Formula	Symmetry	System	Theory	Surface energy [J/m2]
Pd14AgBi	P4/mmm	(110)-oriented surface	ML-DFT (r2SCAN)	1.5
Sr5Pd3Au2	P4/mmm	(113)-oriented surface	ML-DFT (PBEsol)	0.6
ScMo4C4	C2/m	(31-2)-oriented surface	ML-DFT (r2SCAN)	1.8
Zr8Fe7As8	I4/mmm	(100)-oriented surface	ML-r²SCAN+rVV10	1.8
AuYCu4	P6/mmm	(11-22) surface	ML-DFT (r2SCAN)	1.4
Tl3VS4	Fdd2	(110)-oriented surface	ML-r²SCAN+rVV10	0.3
Fe3Al2Ge	C2/m	(11-1)-oriented surface	ML-r²SCAN+rVV10	1.8
Sc3MgAg4	R-3m	(01-15)-oriented surface	ML-DFT (r2SCAN)	1.3